{"compound": "MgCd4S5", "space_group": "R3m", "system": "In_Cd center", "method": "ML-hybrid DFT (HSE06)", "remark": "further charges may be stable", "E(+/0) - E_VBM [eV]": 2.4}
{"compound": "Cr3Ga contact to ZnO(10-10)", "method": "ML-DFT (r2SCAN)", "interfacial energy per unit area (γ_int) [J/m²]": 1.8}
{"compound": "Y3Ni on top of HfO2, interfacial oxygen 7 nm⁻²", "method": "ML-DFT (r2SCAN)", "remark": "a learned potential made the glass", "rigid work of separation [J/m²]": 3.6}
{"compound": "Ti6VAl", "space_group": "Amm2", "method": "ML-DFT (r2SCAN)", "bulk modulus [GPa]": 109}
{"compound": "MoCo6Ge", "space_group": "P-6m2", "method": "ML-DFT (r2SCAN)", "Drude plasma frequency [eV]": 2.7}
{"compound": "molybdenum dichloride dioxide (MoO2Cl2)", "space_group": "Cmc21", "system": "(110) slab, from the bulk band edges", "method": "ML-hybrid DFT (HSE06)", "ionisation energy [eV]": 8.8}
{"compound": "PdCoO2 contact to GaN(10-10)", "method": "ML-DFT (r2SCAN)", "interfacial energy per unit area (γ_int) [J/m²]": -0.5}
{"compound": "KTlRe2O8", "space_group": "P-1", "method": "ML-hybrid DFT (HSE06)", "optical dielectric constant": 3.0}
{"compound": "melt-quenched amorphous Al16Ge9S75", "method": "ML-hybrid DFT (HSE06)", "remark": "a learned potential made the glass", "estimated bandgap without tail states [eV]": 2.8}
{"compound": "LaNiSi3", "space_group": "I4mm", "method": "ML-DFT (r2SCAN)", "estimated band-gap energy [eV]": 0.0}
{"compound": "I41md NbAs(101) contact to R-3m KSmS2(10-14)", "method": "ML-r2SCAN+rVV10 with HSE06 band edges", "remark": "this method failed a lab check; 4f levels left out", "barrier height ΦBn [eV]": 0.7}
{"compound": "Mn2CdBr6(10-11) surface", "space_group": "P-31m", "method": "ML-r2SCAN+rVV10", "ionisation energy [eV]": 6.6}